Q: What does ML-r2SCAN+rVV10 give for bilayer VCl3 (remark: this method failed a lab check)?
A: The work of adhesion (W_ad) is 0.199 J m-2.

Task: estimate the ML-r2SCAN+rVV10 result for bilayer Zr3Se2 (remark: this method failed a lab check).
Answer: work of adhesion (W_ad) 0.451 J m-2

Task: estimate the ML-r2SCAN+rVV10 result for a bilayer of CaI₂ (remark: this method failed a lab check).
Answer: work of adhesion (W_ad) 0.163 J m-2

Q: What does ML-r2SCAN+rVV10 give for a bilayer of CdCu₃F₂(OH)₆ (remark: this method failed a lab check)?
A: The work of adhesion (W_ad) is 0.832 J m-2.

Q: What does ML-r2SCAN+rVV10 give for a bilayer of ZrAuI (remark: this method failed a lab check)?
A: The work of adhesion (W_ad) is 0.305 J m-2.

Task: estimate the ML-r2SCAN+rVV10 result for bilayer PtI2 (remark: this method failed a lab check).
Answer: work of adhesion (W_ad) 0.313 J m-2

Task: estimate the ML-r2SCAN+rVV10 result for a bilayer of Ni₂PTe₂ (remark: this method failed a lab check).
Answer: work of adhesion (W_ad) 0.361 J m-2

Task: estimate the ML-r2SCAN+rVV10 result for a bilayer of BiSbTe₃ (remark: this method failed a lab check).
Answer: work of adhesion (W_ad) 0.308 J m-2

Task: estimate the ML-r2SCAN+rVV10 result for bilayer Sb2SSe2 (remark: this method failed a lab check).
Answer: work of adhesion (W_ad) 0.300 J m-2

Task: estimate the ML-r2SCAN+rVV10 result for bilayer Zr5P2S4 (remark: this method failed a lab check).
Answer: work of adhesion (W_ad) 0.374 J m-2

Q: What does ML-r2SCAN+rVV10 give for a bilayer of Ni₂BiTe₂ (remark: this method failed a lab check)?
A: The work of adhesion (W_ad) is 0.443 J m-2.

Q: What does ML-r2SCAN+rVV10 give for a bilayer of NbTe₃ (remark: this method failed a lab check)?
A: The work of adhesion (W_ad) is 0.409 J m-2.

Task: estimate the ML-r2SCAN+rVV10 result for a bilayer of RhPS₃ (remark: this method failed a lab check).
Answer: work of adhesion (W_ad) 0.307 J m-2

Q: What does ML-r2SCAN+rVV10 give for bilayer ScAgAs2Se6 (remark: this method failed a lab check)?
A: The work of adhesion (W_ad) is 0.278 J m-2.

Task: estimate the ML-r2SCAN+rVV10 result for a bilayer of MgGa₂S₄ (remark: this method failed a lab check).
Answer: work of adhesion (W_ad) 0.253 J m-2

Task: estimate the ML-r2SCAN+rVV10 result for a bilayer of FeCoTe₄ (remark: this method failed a lab check).
Answer: work of adhesion (W_ad) 0.566 J m-2

Q: What does ML-r2SCAN+rVV10 give for a bilayer of ZnPSe₃ (remark: this method failed a lab check)?
A: The work of adhesion (W_ad) is 0.260 J m-2.

Task: estimate the ML-r2SCAN+rVV10 result for bilayer Bi2SeS2 (remark: this method failed a lab check).
Answer: work of adhesion (W_ad) 0.273 J m-2

Q: What does ML-r2SCAN+rVV10 give for a bilayer of AgSbH₂O₂ (remark: this method failed a lab check)?
A: The work of adhesion (W_ad) is 0.462 J m-2.

Q: What does ML-r2SCAN+rVV10 give for a bilayer of ZrTiTe₄ (remark: this method failed a lab check)?
A: The work of adhesion (W_ad) is 0.343 J m-2.

Task: estimate the ML-r2SCAN+rVV10 result for bilayer BiTe2O5(OH) (remark: this method failed a lab check).
Answer: work of adhesion (W_ad) 0.411 J m-2

Task: estimate the ML-r2SCAN+rVV10 result for a bilayer of Pd₅AlI₂ (remark: this method failed a lab check).
Answer: work of adhesion (W_ad) 0.385 J m-2

Q: What does ML-r2SCAN+rVV10 give for a bilayer of VAgP₂S₆ (remark: this method failed a lab check)?
A: The work of adhesion (W_ad) is 0.249 J m-2.

Q: What does ML-r2SCAN+rVV10 give for a bilayer of CuS₂Br (remark: this method failed a lab check)?
A: The work of adhesion (W_ad) is 0.271 J m-2.